hexagonal Ga2Hf6V (P-62m) by ML-r2SCAN -> imaginary part of the interband dielectric function at 2 eV 20.8
Ba5ScIn6O (P4/mmm) by ML-r2SCAN -> imaginary part of the interband dielectric function at 1.5 eV 21.3
orthorhombic CaMg10Y (Pmmm) by ML-r2SCAN -> solar-weighted absorptance of an optically thick sample 27.3 %
trigonal CrO6RaTe (P312) by ML-r2SCAN -> vibrational free energy at 600 K -52 meV atom⁻¹